| crystal | symmetry | case | method | remark | result |
|---|---|---|---|---|---|
| LiTl2SbS4 | I-4 | Tl_Sb | ML-HSE06 | further charges may be stable | acceptor ionization energy (0/-1) 0.7 eV |
| In3GaS6 | P3 | - | ML-r2SCANh | without LO-TO splitting | highest-frequency Γ mode without LO–TO splitting 370 cm^-1 |
| Mo3Ta on top of a-HfSiO4 | - | - | ML-r2SCAN | a learned potential made the glass; this method failed a lab check | effective gate work function φm,eff 4.1 eV |
| NiAsNO5 | C2/m | - | ML-r2SCAN+U | - | CBM effective mass 8 m0 |
| Ba8Al10O5(BO3)12 | P-1 | Ti_Al | ML-r2SCAN with HSE06 band edges | further charges may be stable | acceptor ionization energy (0/-1) 5.8 eV |
| amorphous Zn56Sn35Hf9 oxide | - | - | ML-r2SCAN+rVV10 | a learned potential made the glass | E 115 GPa |
| melt-quenched amorphous 70.5SnO2–15.5GeO2–10.4ZnO–3.6In2O3 (mol%) | - | - | ML-r2SCAN+rVV10 | a learned potential made the glass | formation energy E_f -1.7 eV atom⁻¹ |
| Hf (0001) contact to 1L-BiOCl | - | - | ML-r2SCAN+rVV10 with HSE06 band edges | this method failed a lab check | Ec − EF at the interface 0.3 eV |
| Tl (0001) in contact with Sc2Si2O7 (111) | - | - | ML-r2SCAN+rVV10 with HSE06 band edges | - | Ec − EF at the interface 1.8 eV |
| crystalline HfAlN2 on amorphous Al2O3 | - | - | ML-r2SCAN | a learned potential made the glass; this method failed a lab check | effective gate work function φm,eff 3.4 eV |
| SrYNi2P2 | P-3m1 | (0001) surface | ML-r2SCAN | - | surface energy γ 1.4 J/m² |
| YZrCo3Ni7 | C2/m | - | ML-r2SCAN | - | heat of formation -0.2 eV atom⁻¹ |
| ScRhNi5Sn | P4/mmm | (112) surface plane | ML-r2SCAN | - | r2SCAN-calculated sulfur adsorption energy ΔE_S -2.7 eV |
| NiAl/SiGe (001) metal-semiconductor junction | - | - | ML-r2SCAN with HSE06 band edges | this method failed a lab check | Ec − EF at the interface 0.6 eV |
| SrScCu4Ni3C | P3m1 | - | ML-r2SCAN+rVV10 | - | modulus of rigidity 46 GPa |
| Mg2HgZn2Se5 | C2 | (30-2) surface plane | ML-r2SCAN | - | ionization potential (IP) 6.1 eV |
| film of hexagonal Ru (10-10) on cubic PbS (100) | - | - | ML-r2SCAN+rVV10 with HSE06 band edges | this method failed a lab check | Ec − EF at the interface 0.0 eV |
| Ga12S88 glass | - | - | ML-r2SCAN+rVV10 | a learned potential made the glass | gravimetric density 2.3 g/cc |
| La3Y3Si4 | Amm2 | - | ML-r2SCAN | - | heat of formation -0.7 eV atom⁻¹ |
| amorphous Al68Ta21Si11 oxide | - | - | ML-r2SCAN | a learned potential made the glass | estimated bandgap with tail states 3.9 eV |
| W (111) contact to 1L-GaTe | - | - | ML-r2SCAN+rVV10 with HSE06 band edges | this method failed a lab check | Ec − EF at the interface 1.1 eV |
| Ge18Sb65Te17 glass | - | - | ML-r2SCAN with HSE06's shift | a learned potential made the glass; this method failed a lab check | estimated Tauc optical gap 0.3 eV |
| (SiO2)0.936(Y2O3)0.064 glass | - | - | an ML model of a learned potential | - | specific mass 2.5 g/cc |
| Nb2Co2RhW8 | P-42m | - | ML-r2SCAN+rVV10 | - | incompressibility 288 GPa |